# Machine-learning estimates for known or invented materials (not first-principles results)

With ML-DD-RSH-CAM, we obtain for a Li-for-Ca substitution in triclinic CaSi2O5 [P-1, no. 2] (remark: further charges may be stable) a transition level above valence band (+1/0) of 1.0 eV.

With ML-r²SCAN, we obtain for Sn3Tl/amorphous HfSiO4 (remark: a learned potential made the glass; this method failed a lab check) an effective work function of 4.3 eV.

With ML-HSE06, we obtain for triclinic Si3Sn3Pt2Se16 [P-1, no. 2] a predicted band gap of 1.3 eV.

With ML-r²SCAN+rVV10, we obtain for monolayer GeS on PtTe a unrelaxed work of separation of 0.3 J/m².

With ML-r²SCAN, we obtain for trigonal Hf2CS (0001) [P3m1, no. 156] a surface energy of 1.6 J/m².

With ML-r²SCAN+rVV10, we obtain for rhombohedral Ca2HfSnN4 [R-3m, no. 166] (remark: without LO-TO splitting) a highest zone-center phonon of 645 cm⁻¹.

With ML-r²SCAN, we obtain for Al2O3-Nb2O5 glass (33 mol% Nb2O5, balance Al2O3) (remark: a learned potential made the glass) a static dielectric constant of 13.

Calculations on Al0.0625Ga0.9375Sb/GaAs0.1875Sb0.8125 on GaSb(110) with ML-HSE06 + spin-orbit coupling (remark: this method failed a lab check) yield an electron barrier from the first layer into the second of -0.3 eV.

With ML-r²SCAN, we obtain for tetragonal VPdIr2 (111) [I-4m2, no. 119] a work function of 4.8 eV.

Calculations on Ga(010) on MoO2(100) (tugarinovite structure) with ML-r²SCAN+rVV10 (remark: this method failed a lab check) yield a work of separation of 1.2 J/m².

With ML-r²SCAN with HSE06 band edges, we obtain for Y on V's site in YVSe4 [C2/c] (in the growth that favours it most) (remark: further charges may be stable) a formation energy with Fermi level in mid gap of 2.1 eV.

Calculations on a neutral Ag vacancy in triclinic Cs20Ta8GaAg10Te40Au [P-1, no. 2] (Ag-rich regime) with ML-r²SCAN+rVV10 yield a formation energy of 1.0 eV.

With ML-r²SCAN+rVV10, we obtain for cubic FeCo(110) grown on tetragonal CuInS2(110) (remark: this method failed a lab check) a work of separation of 2.0 J/m².

Calculations on the junction between Bi0.5La0.5AlO3 and NaNbO3, strained to LSAT (001) with an ML model of a dielectric-dependent hybrid + spin-orbit coupling (remark: this method failed a lab check) yield an electron barrier from the first layer into the second of -1.0 eV.

Calculations on CsLi2HoH6 [R3] with ML-r²SCAN+rVV10 (remark: 4f levels left out) yield a predicted band gap of 3.4 eV.

Calculations on tetragonal RbK2Ni2F7 [I4/mmm, no. 139] with ML-r²SCAN+U yield a hole mass of 14 m_e.

With ML-r²SCAN, we obtain for Sn3Ta/amorphous HfSiO4 (remark: a learned potential made the glass; this method failed a lab check) an effective work function of 4.5 eV.

Calculations on a ScPt3/GaAs(110) Schottky junction with ML-r²SCAN with HSE06 band edges (remark: this method failed a lab check) yield an electron barrier of 0.6 eV.

Calculations on W2FePd [Pmm2] with ML-r²SCAN yield a phonon-limited resistivity at 300 K of 26 μΩ cm.

With ML-r²SCAN, we obtain for amorphous SiO2/HfO2 with an oxide layer of 75% Yb and 25% Ge (remark: a learned potential made the glass; this method failed a lab check; the HfO2 is largely crystalline) a threshold shift of -0.21 V.

Calculations on MnZn3CuPdPt6 [I4/mmm] with ML-r²SCAN yield a predicted band gap of 0.0 eV.

With ML-r²SCAN with hybrid band edges, we obtain for the Si–amorphous AlScO3 interface (remark: a learned potential made the glass; this method failed a lab check) an electron barrier of 1.7 eV.

With ML-DD-RSH-CAM, we obtain for a vanadium vacancy in triclinic Zr4V4Cu4Se3S9 [P1, no. 1] (remark: further charges may be stable) a transition level above valence band (0/-1) of 0.5 eV.

Calculations on Br/Y site exchange in trigonal TmYO2BrCl [P3m1, no. 156] (charge: 0) with ML-r²SCAN yield an energy to exchange two nearby atoms of 8.2 eV.

Calculations on Ca(001) on BeO(10−10) (wurtzite structure) with ML-r²SCAN+rVV10 (remark: this method failed a lab check) yield a work of separation of 0.6 J/m².

Calculations on rhombohedral Hf2CuAl3 [R-3m, no. 166] with ML-r²SCAN yield a bulk modulus of 134 GPa.

Calculations on trigonal NaAlSnF6 (11-20) [P312, no. 149] (from the bulk band edges) with ML-r²SCAN+U yield an ionization energy of 7.0 eV.

With ML-r²SCAN, we obtain for the (210) surface of NaDy(TeO3)2 [Pnma] (remark: 4f levels left out) an ionization energy of 6.0 eV.

With ML-r²SCAN+rVV10 with HSE06 band edges, we obtain for the tetragonal MgF2(110)/cubic Gd3Ga5O12(110) interface (remark: 4f levels left out) a valence offset (film less substrate) of -3.0 eV.

With ML-r²SCAN+rVV10, we obtain for monolayer MoSi2N4 contacted by Ti3C2Cl2 a unrelaxed work of separation of 0.3 J/m².

Calculations on orthorhombic K2AgF3 (121) [Immm, no. 71] (from the bulk band edges) with ML-r²SCAN yield an ionization energy of 4.7 eV.

Calculations on Li2MgZnCu6Si4O14 [Cc] with ML-r²SCAN yield a bulk modulus of 87 GPa.